Machine-learning estimates, not calculations

[surrogate r2SCAN+rVV10] cubic zirconium nitride (100)/orthorhombic titanium monosilicide (210) interface: separation work = 1.74 J/m2
[surrogate r2SCAN+rVV10] tetragonal molybdenum disilicide (110)/hexagonal dihafnium sulfide (0001) interface: separation work = 4.14 J/m2
[surrogate r2SCAN+rVV10] tetragonal Hf3Si2(100)/fcc palladium(100) interface: separation work = 5.04 J/m2
[surrogate r2SCAN+rVV10] Fm-3m InTe(111) on Fm-3m YH2(110): separation work = 1.48 J/m2
[surrogate r2SCAN+rVV10] tetragonal InGaP2(100) [zincblende (110)]/orthorhombic lanthanum gallate (100) interface: separation work = 1.43 J/m2
[surrogate r2SCAN+rVV10] ruthenium aluminide (110) deposited on ε-TaN-type tantalum nitride (10−11) (remark: this method has passed no lab check, and failed one on pairs that react): ideal work of separation (W_sep) = 3.61 J/m2
[surrogate r2SCAN+rVV10] fcc copper(100)/cubic scandium dodecaboride (110) interface: separation work = 3.74 J/m2
[surrogate r2SCAN+rVV10] tetragonal tantalum arsenide (001)/titanium disilicide (001) [Cmcm] interface: separation work = 3.82 J/m2
[surrogate r2SCAN+rVV10] cubic zirconium carbide (100)/pyrite-type palladium diarsenide (110) interface: separation work = 1.71 J/m2
[surrogate r2SCAN+rVV10] orthorhombic platinum silicide (100)/B2 VTc(110) interface: separation work = 3.97 J/m2
[surrogate r2SCAN+rVV10] cubic lanthanum dihydride (110)/tetragonal InGaAs2(100) [zincblende (110)] interface (remark: this method failed a lab check: work of separation): separation work = 1.96 J/m2
[surrogate r2SCAN+rVV10] cubic strontium chloride (111)/loellingite iron diarsenide (101) interface: separation work = 0.36 J/m2
[surrogate r2SCAN+rVV10] tetragonal TiAlN2(001) [rock salt (100)]/orthorhombic palladium diselenide (001) interface (remark: this method failed a lab check: work of separation): separation work = 1.68 J/m2
[surrogate r2SCAN+rVV10] tetragonal barium orthoplumbate (110)/rhombohedral RbLuO2(0001) interface: separation work = 0.51 J/m2
[surrogate r2SCAN+rVV10] Pm-3m HfRu(110) on Pnma Ni3B(010): separation work = 4.82 J/m2
[surrogate r2SCAN+rVV10] fcc silver(110)/trigonal SrZn2P2(10-11) interface (remark: this method failed a lab check: work of separation): separation work = 1.02 J/m2
[surrogate r2SCAN+rVV10] C2/m Ni3Sn4(001) on P63/mmc MnBi(10-10): separation work = 1.25 J/m2
[surrogate r2SCAN+rVV10] P-3m1 Ag2BaS2(0001) on Pm-3m SrTiO3(110): separation work = 0.61 J/m2
[surrogate r2SCAN+rVV10] hexagonal Ti2InN(0001)/orthorhombic yttrium orthoaluminate (110) interface (remark: this method failed a lab check: work of separation): separation work = 2.43 J/m2
[surrogate r2SCAN+rVV10] tetragonal Y2BiO2(001)/tetragonal molybdenum disilicide (001) interface: separation work = 2.7 J/m2
[surrogate r2SCAN+rVV10] tetragonal FeNi(001)/cubic yttrium phosphide (100) interface: separation work = 2.3 J/m2
[surrogate r2SCAN+rVV10] P-421c Pd4Se(001) on P63/mmc Ti(10-11): separation work = 5.07 J/m2
[surrogate r2SCAN+rVV10] P63/mmc Hf(0001) on I4/mmm Ca4Sb2O(001) (remark: this method failed a lab check: work of separation): separation work = 1.39 J/m2
[surrogate r2SCAN+rVV10] Fm-3m Ca(111) on I4/mcm CsN3(101) (remark: this method failed a lab check: work of separation): separation work = 0.66 J/m2
[surrogate r2SCAN+rVV10] orthorhombic K2PtS2(011)/hexagonal aluminum nitride (10-10) interface: separation work = 0.68 J/m2
[surrogate r2SCAN+rVV10] gallium(010) deposited on tantalum carbide (001) (remark: this method has passed no lab check, and failed one on pairs that react): ideal work of separation (W_sep) = 1.64 J/m2
[surrogate r2SCAN+rVV10] Pm-3m LaPb3(100) on P-1 Ca2V2O7(101) (remark: this method failed a lab check: work of separation): separation work = 0.97 J/m2
[surrogate r2SCAN+rVV10] P-3m1 PdTe2(0001) on P21/c Co2Al9(101): separation work = 1.66 J/m2
[surrogate r2SCAN+rVV10] orthorhombic FeAl6(001)/NiAs-type rhodium monotelluride (10-10) interface: separation work = 1.87 J/m2
[surrogate r2SCAN+rVV10] cubic hafnium dodecaboride (111)/monoclinic lanthanum disilicate (001) interface (remark: this method failed a lab check: work of separation): separation work = 1.33 J/m2
[surrogate r2SCAN+rVV10] Im-3m K(111) on Fm-3m Na2Te(111) (remark: this method failed a lab check: work of separation): separation work = 0.27 J/m2
[surrogate r2SCAN+rVV10] orthorhombic platinum monogermanide (001)/fcc silver(110) interface: separation work = 1.86 J/m2